Estimated by a model fitted to DFT

Q: What does estimated DFT-HSE06 give for a nearest-neighbor Cl_S–I_S pair in 2H-MoS2?
A: The pairing energy (Cl_S[+] + I_S[+] → (Cl_S–I_S)[2+], isolated defects minus complex) is -0.31 eV.

Task: estimate the ML-DFT-HSE06 result for a nearest-neighbor Li_Ga–O_i pair in wurtzite GaN [#186].
Answer: pairing energy (Li_Ga[−] + O_i[0] → (Li_Ga–O_i)[−], isolated defects minus complex) 1.49 eV

Q: What does ML-estimated DFT-HSE06 give for a nearest-neighbor As_O–Mo_Ga pair in beta-Ga2O3 [#12]?
A: The pairing energy (As_O[3+] + Mo_Ga[2+] → (As_O–Mo_Ga)[5+], isolated defects minus complex) is -1.33 eV.

Task: estimate the ML-predicted DFT-HSE06 result for Be on Hf's site next to Ga on Hf's site in HfZrO4 [Pc] (an ordered alloy).
Answer: pairing energy (Be_Hf[2−] + Ga_Hf[3−] → (Be_Hf–Ga_Hf)[5−], isolated defects minus complex) -0.22 eV